All results below come from a machine-learned surrogate that estimates what the named method would give; none is a calculation or measurement. Some random noise has been added.

We consider an extra hafnium atom between lattice sites at the interface between triiron silicide and SiGe(110) (remark: an idealized interface), for which the ML-r²SCAN solute segregation energy (energy with the dopant at its preferred interface site less that with it in the semiconductor) is about -2.57 eV.
Q: What is the ML-HSE06 binding energy (positive if they attract) (between neutral defects) for the antimony–cobalt complex (Sb_{Si}–Co_{Si}) in zinc-blende SiGe (compositionally ordered alloy)? A: 1.3 eV.
When the iridium(111)/gallium nitride (10-10) boundary decorated with oxygen at a dose of 3.0e14 cm^-2 (remark: not checked against measurements) is treated with ML-r²SCAN, the film-substrate work of separation (including relaxation, with the impurity remaining on the surface where it is more stable) is 1.12 J m⁻².
Within ML-r²SCAN+rVV10, the relaxed work of separation (impurity left on the energetically preferred surface) for a layer of cerium(111) on a substrate of C54-type titanium disilicide (111) with 3.7 magnesium atoms per square nanometre sandwiched between them (remark: this method has passed no lab check, and failed one on pairs that react) comes to 2.55 J m⁻².
Q: What is the ML-HSE06 binding energy (positive if they attract) (between neutral defects) for a defect pair of a W substitutional and the Ru interstitial in diamond-cubic germanium (Fd-3m)? A: 1.8 eV.
What does ML-HSE06 give for the total complex binding energy (summed formation energies of the neutral constituents minus that of the neutral cluster) of the dopant-decorated vacancy Te2AlV in diamond cubic silicon? about 7.1 eV.
In the ML-HSE06 description of Fe on Si's site next to interstitial Cl in 3C-SiC (F-43m), the complex binding energy (energy released on pairing) for neutral pair from neutral constituents is 2.5 eV.
This section concerns Cu on Ge's site next to Sb on Ge's site in diamond-cubic Ge (Fd-3m), whose E_bind (energy cost of separating the pair) for neutral defects in ML-HSE06 is 1.75 eV.
ML-r²SCAN | one silver atom in an interstitial position at the junction of Al2Hf2O7 and silicon(001) (remark: an idealized interface; a learned potential made the glass) | segregation energy (energy change on moving the dopant from inside the semiconductor to its most stable interface site) | about -1.1 eV
[ML-HSE06] The binding energy E$_b$ for neutral defects (positive if bound) for a pair made of As on the Ga site and As on the P site in 3C-GaP is about 0.5 eV.
For the interstitial trapping energy of the Cr_i defect held at a vacancy whose nearest neighbours include two Se in germanium (remark: all defects neutral), ML-HSE06 yields 2.62 eV.
For the Fe_Ga–Ag_i pair in zinc-blende gallium antimonide (F-43m, no. 216), the binding energy (positive if they attract) (between neutral defects) expected from ML-HSE06 is 0.9 eV.
